{"formula": "Sc2BeSi3Ni6", "sg": "Pmna, No. 53", "xc": "ML-r2SCAN meta-GGA", "abs(P(E_F)) [%]": 3}